Estimates for ideal, clean interfaces

Task: estimate the ML-estimated r²SCAN+rVV10 result for Pm-3m BaNbO3(110) on Fd-3m ScNi2(111).
Answer: separation work 2.13 J/m^2

Q: What does ML-estimated r²SCAN+rVV10 give for a Ba4Sb2O(101)/FeAs2(010) junction?
A: The separation work is 0.89 J/m^2.

Q: What does ML-estimated r²SCAN+rVV10 give for C2/m TiO(201) on I41/amd Mo2N(001)?
A: The separation work is 3.19 J/m^2.

Q: What does ML-estimated r²SCAN+rVV10 give for a SrMg(110)/CdCN2(01-12) junction (remark: this method failed a lab check: work of separation)?
A: The separation work is 1.18 J/m^2.

Task: estimate the ML-estimated r²SCAN+rVV10 result for Pm-3n Mo3Ge(100) on P-3m1 Sm2O2S(0001) (remark: this method failed a lab check: work of separation).
Answer: separation work 1.79 J/m^2

Q: What does ML-estimated r²SCAN+rVV10 give for a SrNb4O6(001)/ScPd3(110) junction?
A: The separation work is 1.66 J/m^2.

Q: What does ML-estimated r²SCAN+rVV10 give for a Sc5Si3(10-10)/NbC(100) junction?
A: The separation work is 2.65 J/m^2.

Q: What does ML-estimated r²SCAN+rVV10 give for a Mo(100)/tetragonal HfO2(100) junction (remark: this method failed a lab check: work of separation)?
A: The separation work is 2.03 J/m^2.

Task: estimate the ML-estimated r²SCAN+rVV10 result for a NdPt2(110)/V5Si3(110) junction.
Answer: separation work 3.86 J/m^2

Task: estimate the ML-estimated r²SCAN+rVV10 result for a ScVO4(101)/ZnSe(100) junction.
Answer: separation work 0.79 J/m^2

Q: What does ML-estimated r²SCAN+rVV10 give for a NbIr(100)/ErSb(100) junction?
A: The separation work is 2.83 J/m^2.

Task: estimate the ML-estimated r²SCAN+rVV10 result for a Ti3InN(100)/AlB2-type YSi2(11-20) junction.
Answer: separation work 2.91 J/m^2

Task: estimate the ML-estimated r²SCAN+rVV10 result for Pm-3m ErMg(100) on I4/mmm Rb2HgO2(001) (remark: this method failed a lab check: work of separation).
Answer: separation work 1.07 J/m^2

Task: estimate the ML-estimated r²SCAN+rVV10 result for a MgAu(100)/InF3(10-11) junction (remark: this method failed a lab check: work of separation).
Answer: separation work 2.38 J/m^2

Task: estimate the ML-estimated r²SCAN+rVV10 result for a Co2FeAl(111)/YGe(010) junction.
Answer: separation work 3.16 J/m^2

Task: estimate the ML-estimated r²SCAN+rVV10 result for P4/mmm MnPd(001) on Pnma PbCl2(100) (remark: this method failed a lab check: work of separation).
Answer: separation work 1.15 J/m^2

Task: estimate the ML-estimated r²SCAN+rVV10 result for a TiSb2(110)/CaGa4O7(100) junction (remark: this method failed a lab check: work of separation).
Answer: separation work 1.75 J/m^2

Q: What does ML-estimated r²SCAN+rVV10 give for a tetragonal YSi2(001)/CuAu(001) junction?
A: The separation work is 3.94 J/m^2.

Q: What does ML-estimated r²SCAN+rVV10 give for P21/c Pt5Se4(001) on Fd-3m SrPd2(110)?
A: The separation work is 1.97 J/m^2.

Task: estimate the ML-estimated r²SCAN+rVV10 result for a NbRh3(110)/WC(11-20) junction.
Answer: separation work 4.88 J/m^2

Q: What does ML-estimated r²SCAN+rVV10 give for an Ir(100)/BaS(100) junction (remark: this method failed a lab check: work of separation)?
A: The separation work is 1.63 J/m^2.

Task: estimate the ML-estimated r²SCAN+rVV10 result for a Pd2B(010)/V3S(110) junction.
Answer: separation work 2.81 J/m^2

Q: What does ML-estimated r²SCAN+rVV10 give for a HfMo2(110)/La2Zr2O7(110) junction (remark: this method failed a lab check: work of separation)?
A: The separation work is 1.49 J/m^2.

Q: What does ML-estimated r²SCAN+rVV10 give for Hf(0001) on Li2O(111) (antifluorite structure) (remark: this method failed a lab check: a work of adhesion's change between two substrates)?
A: The ideal work of separation (W_sep) is 0.86 J/m^2.